Output of a DFT surrogate for real and hypothetical materials

[ML-r²SCAN+U shifted to the HSE06 gap] monoclinic Mg2CuTa2O8 (space group C2/c, monoclinic): predicted excess of the optical onset over the energy gap = 0.114 eV